Estimates, from a fitted model

Each compound, then its ML-estimated transverse sound speed [km/sec]
LaTmPt₂O₇ is 2.6
YSbS is 2.7
Rh₅Si₁.₈₆Ge₁.₁₄ is 2.8
F2 is 1.4
In₀.₂Ga₀.₈Sb (F4̄3m) is 2.3
KFeAs2O7 is 2.9
Cs5HgI7 is 1.0
Mg₃Al₁.₉₄Ga₀.₀₆Ge₃O₁₂ is 4.3
B₄.₂₈C₀.₁₃₂N₀.₅₂₈Si₀.₀₆ is 8
ZnBiSeO (P4/nmm) is 1.9
Mo₁₁Se₄ is 2.6